1. Pb2OBrF (Cmme), (201) surface plane, from the bulk band edges: ML-HSE06 valence band maximum below the vacuum level 6.53 eV